Estimated by a model fitted to DFT

Calculations on an extra Li atom between lattice sites and an interstitial N atom on neighbouring sites in HfO2 in Pca21 with ML-estimated HSE06 yield a stabilization energy of the pair in Li_i(+1) + N_i(-1) → Li_i–N_i(0) of 0.52 eV.

With estimated HSE06, we obtain for Ge on In's site next to interstitial vanadium (V, which isn't a vacancy) in bixbyite In2O3 in Ia-3 a complex binding energy (positive if bound) for neutral defects of 0.1 eV.

Calculations on the Au-on-Ge substitution in the first coordination shell of H at an interstitial site in alpha-Ge with estimated HSE06 yield an equilibrium binding energy at the conduction band's bottom of 0.92 eV.

With ML-estimated HSE06, we obtain for Ge on the Zr site paired with a Sb atom occupying a Hf site in HfZrO4 in Pc (an ordered alloy) a binding energy with the Fermi level at the host's own trapped hole's level of 0.02 eV.

With ML-predicted HSE06, we obtain for the nearest-neighbour pair of Ge at a site normally held by Ga and one Ta atom in place of a host Ga atom in zinc-blende GaSb a binding energy when E_F lies at mid-gap of 0.03 eV.

Calculations on C on O's site next to interstitial F in alpha-BeO with ML-predicted HSE06 yield a stabilization energy of the pair in C_O(+1) + F_i(-1) → C_O–F_i(0) of 3.31 eV.

With ML-estimated HSE06, we obtain for the S_C substitutional defect with Cr substituting for Si as its nearest neighbour in 4H-SiC in P63mc a binding energy with pair and constituents neutral of 2.27 eV.

With estimated HSE06, we obtain for Be on Ge's site next to K on Si's site in zinc-blende SiGe (an ordered alloy) an association energy for Be_Ge(-2) + K_Si(+1) → Be_Ge–K_Si(-1) of 1.62 eV.

With surrogate HSE06, we obtain for As on N's site next to interstitial N in wurtzite AlN in P63mc a stabilization energy of the pair in As_N(0) + N_i(-1) → As_N–N_i(-1) of 0.32 eV.

With ML-predicted HSE06, we obtain for B substituting for In next to an extra, interstitial Cl atom in zinc-blende InP in F-43m a binding energy of the -1 complex of 0.36 eV.

With surrogate HSE06, we obtain for beryllium on the gallium site paired with sodium at a gallium site in hexagonal GaN a binding energy when E_F lies at the valence band's top of 1.34 eV.

Calculations on a nearest-neighbor pair of interstitial K and Zn replacing a Si atom in α-quartz SiO2 with ML-predicted HSE06 yield a pair binding energy (Zn_Si(-1) + K_i(+1) → Zn_Si–K_i(0)) of 1.74 eV.

Calculations on chlorine replacing a phosphorus atom paired with hafnium on the gallium site in zinc-blende GaP with ML-estimated HSE06 yield a charge-conserving binding energy for Cl_P(0) + Hf_Ga(+1) + e⁻ → Cl_P–Hf_Ga(0) of 0.59 eV.

With surrogate HSE06, we obtain for As on O's site next to F on O's site in hafnon, HfSiO4 a binding energy in the neutral charge state of 4.12 eV.

Calculations on the nearest-neighbour configuration of a single B atom replacing Zr and Re at a site normally held by Zr in monoclinic ZrO2 with ML-predicted HSE06 yield a binding energy of the pair in charge state 0 of 0.58 eV.

With estimated HSE06, we obtain for C on the N sublattice as a nearest neighbour of Y substituting for Si in orthorhombic Si2N2O a pair binding energy (C_N(0) + Y_Si(0) → C_N–Y_Si(0)) of 0.54 eV.